These calculated values have been blurred a little, so none is exact.

What does approximate HSE06 give for the metastable transition level ε(5+/4+) measured down from the CBM of Mg on Hf's site next to N on O's site in monoclinic HfO2 (P21/c) (remark: the host may rearrange around Mg_Hf–N_O(+5); Mg_Hf–N_O(+5) may not be converged)? about 5.02 eV.
The entry for the C_O–F_O center in monoclinic gallium oxide records the approximate HSE06 metastable transition level ε(2+/+) measured down from the CBM as 1.82 eV.
The approximate HSE06 number for the metastable transition level ε(2+/+) measured down from the CBM of the P_Si–Si_N center in beta-silicon nitride (P6₃/m) (remark: P_Si–Si_N(+2) can rearrange into a lower defect; the host may rearrange around P_Si–Si_N(+2); P_Si–Si_N can rearrange into a lower defect) is about 2.48 eV.
The short answer is that the approximate HSE06 metastable transition level ε(4+/3+) measured down from the CBM for the Mg_Ga–S_O center in monoclinic gallium oxide is 4.04 eV.
Result for the Al_Hf–Ga_Hf center in ordered Hf₀.₅Zr₀.₅O₂ (Pc, atomically ordered alloy) (remark: some electrons of Al_Hf–Ga_Hf(-4) may be the host's own; Al_Hf–Ga_Hf(-4) may not be converged), approximate HSE06 level, metastable transition level ε(3-/4-) measured down from the CBM: 0.18 eV.
The short answer is that the approximate HSE06 metastable transition level ε(+/0) measured down from the CBM for the O_N–P_Si center in beta-silicon nitride (P6₃/m) is about 4.1 eV.
What does approximate HSE06 give for the metastable transition level ε(+/0) measured down from the CBM of Si on Al's site in α-Al2O3 (R-3c)? 0.08 eV.
Method: approximate HSE06; property: metastable transition level ε(3-/4-) measured down from the CBM; structure: the Hf_Si–Vac_Si center in quartz (silica) (P3₂21) (remark: Hf_Si–v_Si(-4) can rearrange into a lower defect; Hf_Si–v_Si(-4) has rearranged away from the named sites; Hf_Si–v_Si(-4) may not be converged; Hf_Si–v_Si can rearrange into a lower defect); value: 1.78 eV.
Within the approximate HSE06 approximation, the metastable transition level ε(2-/3-) measured down from the CBM for the La_Hf–Sr_Hf center in ferroelectric orthorhombic hafnium oxide takes the value about 5.4 eV.
Q: What is the approximate HSE06 metastable transition level ε(-/2-) measured down from the CBM for the C_Al–F_O center in corundum (alumina) (remark: C_Al–F_O can rearrange into a lower defect)? A: about 2.3 eV.
Q: What is the approximate HSE06 metastable transition level ε(4-/5-) measured down from the CBM for the F_O–Si_Hf center in zircon-type hafnium silicate (remark: F_O–Si_Hf(-5) can rearrange into a lower defect; some electrons of F_O–Si_Hf(-5) may be the host's own; F_O–Si_Hf(-5) may not be converged)? A: about 0.2 eV.
[approximate HSE06] The metastable transition level ε(0/-) measured down from the CBM for the N_O–Sn_Hf center in monoclinic hafnium oxide (P2₁/c) is 4.45 eV.
We report the approximate HSE06 metastable transition level ε(2+/+) measured down from the CBM for Al on Ga's site next to N on O's site in β-Ga2O3 (C2/m) as 3.71 eV.
For the Si_Sc–Si_Sc center in cubic scandium oxide, the metastable transition level ε(0/-) measured down from the CBM expected from approximate HSE06 is 0.21 eV.
The metastable transition level ε(+/0) measured down from the CBM for the F_O–F_O center in theta-alumina, according to approximate HSE06, is about 1.6 eV.
What does approximate HSE06 give for the metastable transition level ε(0/-) measured down from the CBM of the Si_La–Oᵢ center in hexagonal lanthanum oxide (P-3m1)? about 4.03 eV.
Our approximate HSE06 estimate of the metastable transition level ε(2+/+) measured down from the CBM for the C_O–Hᵢ center in α-alumina is 6.19 eV.
